Surrogate-model predictions

- Cu (100) on top of SrS (100): estimated r²SCAN+rVV10 (remark: this method failed a lab check: work of separation) work of separation W_sep 0.89 J m⁻²
- Zr5Si3 (0001) on top of SnSe (100) [Pnma]: estimated r²SCAN+rVV10 (remark: this method failed a lab check: work of separation) work of separation W_sep 2.05 J m⁻²